Task: estimate the ML-r2SCAN+rVV10 result for VH34C24N5O5 (P-1).
Answer: electron effective mass 23.3 m_e

Q: What does ML-r2SCAN+rVV10 with HSE06 band edges give for Sr4P2O(110) (I4/mmm) covered by V3B4(001) (Immm) (remark: this method failed a lab check)?
A: The n-type barrier height is 0.17 eV.

Task: estimate the ML-r2SCAN+rVV10 result for cubic Cs2SiCl6 (Fm-3m, cubic).
Answer: shear modulus G 8.4 GPa

Task: estimate the ML-r2SCAN+rVV10 result for amorphous Zn0.63Ge0.19In0.14Ga0.04O1.28 (remark: a learned potential made the glass).
Answer: density (d) 5.51 g/cm³

Q: What does ML-HSE06 give for trigonal WTlAsO6 (P321, trigonal)?
A: The predicted band gap is 3.20 eV.

Q: What does ML-HSE06 give for orthorhombic MnGdRbSe3 (Cmcm, orthorhombic)?
A: The ion-clamped dielectric constant is 4.89.

Q: What does ML-r2SCAN give for NaCdP (P4/nmm) (temperature: 300)?
A: The isotopically pure average lattice thermal conductivity at 300 K (r2SCAN, BTE) is 1.87 W/m·K.

Task: estimate the ML-r2SCAN result for the (0 0 1) orthorhombic NbMg2N3 surface (Imm2, orthorhombic).
Answer: valence band maximum below the vacuum level 4.53 eV